{"compound": "TeO2", "space_group": "P212121, #19", "system": "Te-site Cl", "method": "ML-hybrid DFT (HSE06)", "remark": "further charges may be stable", "transition level ε(+/0) measured from the VBM [eV]": 1.47}
{"compound": "MgMo3S4", "space_group": "P-1", "system": "P on S's site", "method": "ML-r2SCAN with HSE06 band edges", "remark": "further charges may be stable", "transition level ε(+/0) measured from the VBM [eV]": 0.30}
{"compound": "Cu2CdGeTe3S", "space_group": "Cm", "system": "interstitial H", "method": "ML-hybrid DFT (HSE06)", "remark": "further charges may be stable", "transition level ε(+/0) measured from the VBM [eV]": 0.71}
{"compound": "GaCdAgTe3", "space_group": "I-42d, #122", "system": "Cd antisite on the Ag site", "method": "ML-r2SCAN with HSE06 band edges", "remark": "further charges may be stable", "transition level ε(+/0) measured from the VBM [eV]": 1.18}
{"compound": "ZnCdGe2P4", "space_group": "I-4, #82", "system": "Ge-site Si", "method": "ML-r2SCAN with HSE06 band edges", "remark": "further charges may be stable", "transition level ε(+/0) measured from the VBM [eV]": 0.01}
{"compound": "W2Zr3N8", "space_group": "Cmce, #64", "system": "Zr-site Nb", "method": "ML-DD-RSH-CAM", "remark": "further charges may be stable", "transition level ε(+/0) measured from the VBM [eV]": 2.13}
{"compound": "BiIn3S4", "space_group": "Cc", "system": "Ni on Bi's site", "method": "ML-r2SCAN+rVV10 with HSE06 band edges", "remark": "further charges may be stable", "transition level ε(+/0) measured from the VBM [eV]": 1.03}
{"compound": "Al10ZnO16", "space_group": "R3m, #160", "system": "Zn-site Ni", "method": "ML-r2SCAN with HSE06 band edges", "remark": "further charges may be stable", "transition level ε(+/0) measured from the VBM [eV]": 1.85}
{"compound": "In2CaF5", "space_group": "C2/c", "system": "interstitial Ca", "method": "ML-hybrid DFT (HSE06)", "remark": "further charges may be stable", "transition level ε(+/0) measured from the VBM [eV]": 2.25}
{"compound": "SnSb2O5", "space_group": "Pnma, #62", "system": "Sb-site Nb", "method": "ML-hybrid DFT (HSE06)", "remark": "further charges may be stable", "transition level ε(+/0) measured from the VBM [eV]": 1.94}
{"compound": "Zn5OS4", "space_group": "I-4", "system": "interstitial H", "method": "ML-r2SCAN with HSE06 band edges", "remark": "further charges may be stable", "transition level ε(+/0) measured from the VBM [eV]": 2.62}
{"compound": "MgSnAsP", "space_group": "I212121", "system": "Co on As's site", "method": "ML-r2SCAN+rVV10 with HSE06 band edges", "remark": "further charges may be stable", "transition level ε(+/0) measured from the VBM [eV]": 0.23}
{"compound": "cubic Mg3P2", "system": "Mg-site Sc", "method": "ML-hybrid DFT (HSE06)", "remark": "further charges may be stable", "transition level ε(+/0) measured from the VBM [eV]": 2.14}
{"compound": "Bi2MgBa2", "space_group": "Cmc21, #36", "system": "Bi-site Te", "method": "ML-hybrid DFT (HSE06)", "remark": "further charges may be stable", "transition level ε(+/0) measured from the VBM [eV]": 0.97}
{"compound": "ZnBe3Se4", "space_group": "P-43m", "system": "Al on Be's site", "method": "ML-DD-RSH-CAM", "remark": "further charges may be stable", "transition level ε(+/0) measured from the VBM [eV]": 3.74}
{"compound": "luzonite-type Ga3InAs4", "system": "As antisite on the In site", "method": "ML-hybrid DFT (HSE06)", "remark": "further charges may be stable", "transition level ε(+/0) measured from the VBM [eV]": 0.85}
{"compound": "Zn2InAgTe3Se", "space_group": "Cm", "system": "In on Zn's site", "method": "ML-r2SCAN+rVV10 with HSE06 band edges", "remark": "further charges may be stable", "transition level ε(+/0) measured from the VBM [eV]": 1.28}
{"compound": "CuLu3O5", "space_group": "P21/m, #11", "system": "vacant Cu site", "method": "ML-r2SCAN with HSE06 band edges", "remark": "further charges may be stable", "transition level ε(+/0) measured from the VBM [eV]": 0.36}
{"compound": "CeSnCa2N4", "space_group": "Pmn21, #31", "system": "Ca-site Nd", "method": "ML-hybrid DFT (HSE06)", "remark": "further charges may be stable; 4f levels left out", "transition level ε(+/0) measured from the VBM [eV]": 2.09}
{"compound": "BaP10", "space_group": "Cmc21, #36", "system": "P-site Si", "method": "ML-hybrid DFT (HSE06)", "remark": "further charges may be stable", "transition level ε(+/0) measured from the VBM [eV]": 0.75}
{"compound": "BaAlInO4", "space_group": "Pca21", "system": "O vacancy", "method": "ML-r2SCAN with HSE06 band edges", "remark": "further charges may be stable", "transition level ε(+/0) measured from the VBM [eV]": 2.61}
{"compound": "Sr2Ge3O8", "space_group": "C2/m", "system": "Ge on Sr's site", "method": "ML-r2SCAN with HSE06 band edges", "remark": "further charges may be stable", "transition level ε(+/0) measured from the VBM [eV]": 2.09}
{"compound": "Ba3As2O8", "space_group": "R-3m, #166", "system": "O interstitial", "method": "ML-hybrid DFT (HSE06)", "remark": "further charges may be stable", "transition level ε(+/0) measured from the VBM [eV]": 1.36}
{"compound": "Cd2Be3Ge5P10", "space_group": "Pna21, #33", "system": "vacant Cd site", "method": "ML-hybrid DFT (HSE06)", "remark": "further charges may be stable", "transition level ε(+/0) measured from the VBM [eV]": 0.26}
{"compound": "Nb2SrS4", "space_group": "Pbcm, #57", "system": "vacant Nb site", "method": "ML-r2SCAN with HSE06 band edges", "remark": "further charges may be stable", "transition level ε(+/0) measured from the VBM [eV]": 0.06}
{"compound": "Cd4TeSe3", "space_group": "P-4m2, #115", "system": "vacant Se site", "method": "ML-r2SCAN+rVV10 with HSE06 band edges", "remark": "further charges may be stable", "transition level ε(+/0) measured from the VBM [eV]": 0.82}
{"compound": "cubic Ca2Si", "system": "Si-site O", "method": "ML-r2SCAN with HSE06 band edges", "remark": "further charges may be stable", "transition level ε(+/0) measured from the VBM [eV]": 0.69}
{"compound": "Ba6Sb3As", "space_group": "P21/c, #14", "system": "Sb-site Zn", "method": "ML-hybrid DFT (HSE06)", "remark": "further charges may be stable", "transition level ε(+/0) measured from the VBM [eV]": 0.69}
{"compound": "Cd3MgTe4", "space_group": "Amm2, #38", "system": "Mg-site Cr", "method": "ML-hybrid DFT (HSE06)", "remark": "further charges may be stable", "transition level ε(+/0) measured from the VBM [eV]": 0.13}
{"compound": "NaAsF6", "space_group": "R-3, #148", "system": "vacant F site", "method": "ML-DD-RSH-CAM", "remark": "further charges may be stable", "transition level ε(+/0) measured from the VBM [eV]": 8.18}
{"compound": "AgAlBa5Sb3As", "space_group": "Pmc21, #26", "system": "Al-site Si", "method": "ML-DD-RSH-CAM", "remark": "further charges may be stable", "transition level ε(+/0) measured from the VBM [eV]": 0.80}
{"compound": "SnMgN2", "space_group": "I-42d, #122", "system": "Mg-site Pr", "method": "ML-r2SCAN with HSE06 band edges", "remark": "further charges may be stable; 4f levels left out", "transition level ε(+/0) measured from the VBM [eV]": 2.13}